Estimated by a model fitted to DFT

At the estimated r2SCAN+rVV10 level, Pm-3m NbIr3(110) on Pm-3m LaPb3(110) shows a work of separation per unit area of 3.16 J/m².